Surrogate-model predictions

* tetragonal NbAs (001)/tetragonal Nb5Se4 (110) junction: estimated r2SCAN+rVV10 work of separation 2.9 J/m²
* tetragonal Sr3Ti2O7 (001)/orthorhombic FeP2 (101) junction: estimated r2SCAN+rVV10 work of separation 1.17 J/m²
* cubic C (100)/rhombohedral MgCN2 (01-12) junction: estimated r2SCAN+rVV10 work of separation 1.52 J/m²
* cubic YNi2 (100)/tetragonal Mn2Au (001) junction: estimated r2SCAN+rVV10 work of separation 3.19 J/m²
* orthorhombic TiSi (001)/hexagonal Pd2Si (0001) junction: estimated r2SCAN+rVV10 work of separation 3.06 J/m²
* cubic InTe (111)/tetragonal Cu2WS4 (001) junction: estimated r2SCAN+rVV10 (remark: this method failed a lab check: work of separation) work of separation 0.35 J/m²
* Fm-3m Ag(100) on I4/mmm Pt2Si(100): estimated r2SCAN+rVV10 work of separation 2.48 J/m²
* Pnma Pt3Ge2(001) on Pnma CuSbS2(001): estimated r2SCAN+rVV10 (remark: this method failed a lab check: work of separation) work of separation 0.84 J/m²
* trigonal Ta2C (10-10)/cubic Pd (111) junction: estimated r2SCAN+rVV10 work of separation 5.71 J/m²
* trigonal TiTe2 (0001)/orthorhombic Y4C5 (110) junction: estimated r2SCAN+rVV10 work of separation 1.22 J/m²
* orthorhombic Cu2SnTe3 (101)/cubic LuS (100) junction: estimated r2SCAN+rVV10 work of separation 0.89 J/m²
* hexagonal Pt2Si3 (10-10)/tetragonal LaCuOSe (102) junction: estimated r2SCAN+rVV10 (remark: this method failed a lab check: work of separation) work of separation 1.37 J/m²
* P6/mmm MgB2(10-11) on Fm-3m CdO(100): estimated r2SCAN+rVV10 (remark: this method failed a lab check: work of separation) work of separation 1.81 J/m²
* hexagonal Sc2O2S (0001)/orthorhombic YAlO3 (110) junction: estimated r2SCAN+rVV10 work of separation 1.07 J/m²
* cubic RbI (100)/rhombohedral Sb2Te3 (0001) junction: estimated r2SCAN+rVV10 work of separation 0.21 J/m²
* R-3m Y2C(10-14) on P63/mmc Hf(0001): estimated r2SCAN+rVV10 work of separation 2.38 J/m²
* tetragonal Hf3Te2 (001)/hexagonal Ti (0001) junction: estimated r2SCAN+rVV10 work of separation 2.07 J/m²
* P42/mnm RuO2(110) on F-43m SiC(110): estimated r2SCAN+rVV10 (remark: this method failed a lab check: work of separation) work of separation 3.4 J/m²
* orthorhombic V2B3 (010)/tetragonal PtS (110) junction: estimated r2SCAN+rVV10 (remark: this method failed a lab check: work of separation) work of separation 3.65 J/m²
* orthorhombic RbO (011)/cubic BeSe (110) junction: estimated r2SCAN+rVV10 work of separation 0.31 J/m²
* interface between Cu (111) and Ca-terminated CaTiO3 (010) (orthorhombic perovskite structure): estimated r2SCAN+rVV10 (remark: this method failed a lab check: a work of adhesion's change between two substrates) work of separation 0.89 J/m²
* tetragonal InGaP2 (100) [zincblende (110)]/orthorhombic SrHfO3 (001) junction: estimated r2SCAN+rVV10 work of separation 1.36 J/m²
* cubic ZnS (110)/cubic CuI (110) junction: estimated r2SCAN+rVV10 work of separation 0.19 J/m²
* cubic TmMg (100)/tetragonal Zr5Te4 (100) junction: estimated r2SCAN+rVV10 work of separation 1.63 J/m²